Estimated by a model fitted to DFT

1. zinc-blende GaAs, F on As's site next to a vacancy of Ga: surrogate HSE06 binding energy of the 0 complex 2.52 eV
2. HfZrO4 [Pc], magnesium in place of one hafnium atom next to oxygen substituting for zirconium, an ordered alloy: estimated HSE06 binding energy (Fermi level at the conduction band's bottom) -0.77 eV
3. alpha-SnO, lithium in place of one tin atom next to zinc at a tin site: ML-predicted HSE06 binding energy (positive if they attract) (Fermi level at the conduction band's bottom) -0.18 eV
4. monoclinic HfO2, Cu at an interstitial site paired with an extra Cu atom between lattice sites at nearest-neighbour distance: ML-estimated HSE06 pair binding energy at total charge +4 -0.65 eV
5. wurtzite AlN [P63mc], complex of carbon at an aluminum site and calcium replacing an aluminum atom: surrogate HSE06 binding energy (positive if they attract) (C_Al(-2) + Ca_Al(-1) → C_Al–Ca_Al(-3)) 0.02 eV
6. diamond, single Ni interstitial as a nearest neighbour of an extra Na atom between lattice sites: ML-HSE06 Fermi-level-dependent binding energy at the conduction band's bottom 2.09 eV
7. monoclinic ZrO2 [P21/c], Fe on Zr's site next to Re on Zr's site: ML-predicted HSE06 defect-pair binding energy for Fe_Zr(-2) + Re_Zr(-1) → Fe_Zr–Re_Zr(-3) -0.13 eV
8. BeO [P63mc], migration of interstitial iron, wurtzite, charge +2: ML-r2SCAN migration barrier 1.43 eV
9. α-quartz SiO2, Be_Si substitutional defect and K at an interstitial site side by side: surrogate HSE06 (remark: shallow levels aren't counted) transition level above valence band (+1/0) 1.33 eV
10. 4H-SiC, one N atom in place of a host C atom as a nearest neighbour of a single Sb atom replacing Si: ML-HSE06 neutral-state association energy 1.23 eV
11. zinc-blende InP, Mn_In-W_In pair: estimated HSE06 binding energy when E_F lies at the conduction band's bottom 0.36 eV
12. Si [Fd-3m], H on the Si site paired with a Si vacancy, q = +1, diamond-cubic: estimated r2SCAN hopping barrier for long-range diffusion 1.63 eV
13. theta-Al2O3, interstitial Cl next to interstitial Cr: ML-HSE06 (remark: shallow levels aren't counted) transition level below conduction band (+2/+1) 4.18 eV
14. SiGe, interstitial P atom in charge state 0, ordered zinc-blende: estimated r2SCAN migration barrier 0.64 eV
15. B4 ZnO, first-neighbour pair formed by the H interstitial and the Mo_Zn substitutional defect: ML-predicted HSE06 complex binding energy with E_F at mid-gap -1 eV